Surrogate-model predictions

Crystal & Space group & Case & Functional & Remark & Result \\
\hline
α-quartz SiO2 & - & nearest-neighbour configuration of Br at a site normally held by O and Sn at a site normally held by Si & ML-estimated HSE06 & - & binding energy (positive if they attract) (between neutral defects) 1.8 eV \\
zinc-blende SiC & - & Si vacancy paired with a Fe_i interstitial & surrogate HSE06 & - & binding energy (positive if they attract) (v_Si(-1) + Fe_i(0) → v_Si–Fe_i(-1)) 3.32 eV \\
HfZrO4 & Pc & one Al atom in place of a host Zr atom in the first coordination shell of Mg occupying one Zr site, an ordered alloy & ML-estimated HSE06 & shallow levels aren't counted & transition level above valence band (+1/0) 0.7 eV \\
Ge-I & - & C on Ge's site next to interstitial Cu & ML-estimated HSE06 & - & Fermi-level-dependent binding energy at mid-gap 0.03 eV \\
β-Ga2O3 & C2/m & F on O's site next to Na on Ga's site & estimated HSE06 & - & fixed-charge binding energy for F_O(+1) + Na_Ga(-1) → F_O–Na_Ga(0) 1.31 eV \\
Al2O3 & C2/m & vacancy-mediated As_O (V_O partner) [+1], θ-phase & ML-HSE06 & - & rate-limiting migration barrier 3.36 eV \\
diamond & - & complex of S occupying one C site and an extra Cl atom between lattice sites at nearest-neighbour separation & ML-estimated HSE06 & - & binding energy (positive if they attract) (S_C(-1) + Cl_i(-1) → S_C–Cl_i(-2)) 2.6 eV \\
Y2O3 & - & Hf on interstitial sites in charge state +4, bixbyite & estimated r2SCAN & - & hopping barrier for long-range diffusion 2 eV \\
zinc-blende GaAs & F-43m & C_As-Y_Ga complex & ML-estimated HSE06 & - & binding energy in the neutral charge state 0.31 eV \\
orthorhombic Si2N2O & - & Ti_Si substitutional defect in the first coordination shell of the V_N defect & ML-HSE06 & - & charge-conserving binding energy for Ti_Si(0) + v_N(+3) → Ti_Si–v_N(+3) 0.53 eV \\
zinc-blende ZnSe & - & Li_Zn-Sn_Zn complex & ML-HSE06 & - & binding energy for E_F pinned at mid-gap 0.8 eV \\
diamond cubic Si & Fd-3m & first-neighbour pair formed by interstitial Co and the Cl interstitial & estimated HSE06 & - & charge-neutral pair binding energy 0.93 eV \\
cubic BAs & F-43m & nearest-neighbor pair of interstitial H and a Cl_As substitution & estimated HSE06 & - & binding energy of the complex formed via Cl_As(+1) + H_i(0) → Cl_As–H_i(+1) 1.97 eV \\
HfO2 & - & substitutional Br on the O sublattice diffusing with a O vacancy in the +3 charge state, polar orthorhombic & ML-predicted r2SCAN & - & migration enthalpy 1.7 eV \\
wurtzite GaN & P63mc & nearest-neighbor pair of a vacancy on the Ga site and substitutional Sr on the Ga sublattice & ML-estimated HSE06 & shallow levels aren't counted & transition level above valence band (+2/+1) 0.35 eV \\
bulk 2H-MoS2 & - & F on S's site next to La on Mo's site & estimated HSE06 & shallow levels aren't counted & (0/-1) level measured from the valence band maximum 0.98 eV \\
wurtzite AlN & - & Ba_Al substitutional defect and a single Ca atom replacing Al on neighbouring sites & ML-estimated HSE06 & - & binding energy of the neutral pair 0.74 eV \\
cubic AlAs & - & Lu_Al-Cl_i complex & surrogate HSE06 & shallow levels aren't counted & thermodynamic +1/-1 level above the valence band 1.21 eV \\
bulk hexagonal BN & - & one Sc atom in place of a host B atom with substitutional Sn on the B site as its nearest neighbour & ML-estimated HSE06 & shallow levels aren't counted & thermodynamic charge transition level (+1/-1) from the valence band 3.35 eV \\
MgO & Fm-3m & Sn at a Mg site paired with the O vacancy & surrogate HSE06 & - & binding energy (positive if they attract) (Sn_Mg(-1) + v_O(0) + e⁻ → Sn_Mg–v_O(-2)) 2.04 eV \\
tetragonal SrTiO3 & I4/mcm & single N interstitial directly beside Sb substituting for Ti & ML-predicted HSE06 & shallow levels aren't counted & transition level above valence band (+2/+1) 1.84 eV \\
rhombohedral LiTaO3 & - & Fe in interstitial configuration in charge state +2 & ML-r2SCAN & - & hopping barrier for long-range diffusion 1.51 eV \\
bulk 2H-WSe2 & - & nearest-neighbor pair of a Se vacancy and a Be atom occupying a W site & ML-estimated HSE06 & - & complex binding energy for total charge -3 0.63 eV \\
rutile GeO2 & - & Fe_Ge-V_O complex & estimated HSE06 & - & binding energy (positive if they attract) (between neutral defects) 2.28 eV \\
monoclinic ZrO2 & - & substitutional Li on the Zr site with S occupying one O site as its nearest neighbour & surrogate HSE06 & - & energy released by the reaction Li_Zr(-3) + S_O(+2) → Li_Zr–S_O(-1) 2.79 eV \\
zinc-blende InP & - & Cl in place of one P atom paired with interstitial Cl & ML-predicted HSE06 & shallow levels aren't counted & energy of the +3/+1 transition below the conduction band bottom 1.29 eV \\
B4 ZnO & - & tin replacing a zinc atom paired with a K_i interstitial & surrogate HSE06 & - & neutral binding energy -0.03 eV \\
zinc-blende ZnS & - & La_i in the +3 charge state & surrogate HSE06 & - & activation energy for migration 1.33 eV \\
cubic Sc2O3 & Ia-3 & H_i interstitial beside substitutional Se on the O sublattice & ML-HSE06 & - & binding energy (positive if they attract) (Se_O(+4) + H_i(+1) → Se_O–H_i(+5)) -0.72 eV \\
rutile SnO2 & - & substitutional Ga on the O site next to Zr occupying one Sn site & ML-HSE06 & - & binding energy with the Fermi level at mid-gap 0.44 eV \\
CuAu-type InGaAs2 & - & nearest-neighbor pair of the gallium vacancy and sodium at an indium site, an ordered alloy & ML-estimated HSE06 & - & binding energy (positive if they attract) (Fermi level at the conduction band's bottom) -0.36 eV \\
β-Si3N4 & - & silicon vacancy beside the nitrogen vacancy & ML-HSE06 & - & binding energy in the neutral charge state 5.27 eV \\